# Approximate values from a learned model for possibly hypothetical materials (not calculations)

| Compound | Theory | Remark | Electron barrier [eV] |
|---|---|---|---|
| rhombohedral La₄Ti₃O₁₂(01-12) contacted by rock-salt ThGe(100) | ML-r²SCAN+rVV10 with HSE06 band edges | this method failed a lab check | 0.74 |